Neural-network predictions for real and hypothetical materials:

formula; method; Ec − EF at the interface [eV]
olivine-structured magnesium orthosilicate (100)–silver(111) interface; ML-r2SCAN+rVV10 with HSE06 band edges; 3.73
rutile-structured zinc fluoride (100)–palladium(111) interface; ML-r2SCAN+rVV10 with HSE06 band edges; 1.93